Surrogate-model predictions:

| Crystal | Functional | Remark | Result |
|---|---|---|---|
| amorphous Ni48Nb12P40 | ML-r²SCAN | a learned potential made the glass; the modulus is about 15% above a fully relaxed glass's | Young modulus 134 GPa |
| Si0.84375Ge0.125Sn0.03125–In0.3125Al0.0625Ga0.625P heterointerface grown on Ge(110) | ML-HSE06 with spin–orbit coupling | this method failed a lab check | barrier height for holes going from Si0.84375Ge0.125Sn0.03125 to In0.3125Al0.0625Ga0.625P 0.5 eV |
| amorphous (SiO2)0.611(Ta2O5)0.198(MgO)0.192 | ML-HSE06 | a learned potential made the glass | predicted E_gap (incl. tail states) 5.0 eV |
| zirconium monogermanide (110) (Pnma)/CZTS(100) (I-4) junction | ML-r2SCAN+rVV10 | this method failed a lab check | W_sep 1.7 J/m² |